Output of a DFT surrogate for known or invented materials (not calculations).

formula  space group  case  theory  result
(001)-oriented Ru5Rh5Ga2 surface  Cm  -  ML-BEEF-vdW, on RPBE's structures  O adsorption energy (BEEF-vdW) 0.4 eV
(110)-oriented La4AgTe3 surface  Pm-3m  -  ML-r2SCAN  O adsorption energy (r2SCAN) -2.4 eV
(001)-oriented Bi3TcO7 surface  P2_1  -  ML-r2SCAN  H adsorption energy (r2SCAN) -0.9 eV
Mg3Pd2In4  C2/m  (111) surface  ML-RPBE  DFT-RPBE adsorption energy E_ads of N 0.6 eV
(31-2)-oriented NaLa2RhO6 surface  P2_1/c  -  ML-RPBE  DFT-RPBE adsorption energy E_ads of H -1.3 eV
NbO  Pm-3m  (100) surface  ML-r2SCAN  F adsorption energy (r2SCAN) -2.3 eV
(10-17)-oriented CsY3Hf2O9 surface  R-3m  -  ML-RPBE  DFT-RPBE adsorption energy E_ads of H 0.6 eV
(011)-oriented Zn4AuPb surface  Immm  -  ML-RPBE  DFT-RPBE adsorption energy E_ads of Cl -0.8 eV
(0001)-oriented TaRu8Rh19 surface  P3m1  -  ML-r2SCAN  N adsorption energy (r2SCAN) -0.4 eV
CeAgTi2  P4/nmm  (112) surface  ML-RPBE  energy of adsorption of CH3 (GGA-RPBE) 0.1 eV
(0001)-oriented Ga7Si4Ge13Te7S surface  P3m1  -  ML-RPBE  DFT-RPBE adsorption energy E_ads of O 1.7 eV
(001)-oriented LiRa3Ta2O9 surface  Cmcm  -  ML-r2SCAN  H adsorption energy (r2SCAN) -2.4 eV